Properties predicted by machine learning for known or invented materials (not first-principles results)

Crystal	Theory	Electron barrier [eV]
CuPd(110)/bismite-structured Bi2O3(010) stack	ML-r2SCAN+rVV10 with HSE06 band edges	1.48
Zn(0001)/SnO2-terminated cubic perovskite-structured BaSnO3(001) stack	ML-r2SCAN+rVV10 with HSE06 band edges	-0.11
CuPd(110)/SnO2-terminated cubic perovskite-structured BaSnO3(001) stack	ML-r2SCAN+rVV10 with HSE06 band edges	0.35
TiN(001)/matlockite-structured LaOCl(001) stack	ML-r2SCAN+rVV10 with HSE06 band edges	0.58